Surrogate-model predictions

GaN, Mg_Ga-Te_N by ML-predicted HSE06 (remark: shallow levels aren't counted) → trap level Et − Ev (+2/+1) 0.29 eV
ZnTe (F-43m), Hf migration by the interstitial mechanism, zinc-blende, charge +1 by surrogate r2SCAN → migration barrier 1.61 eV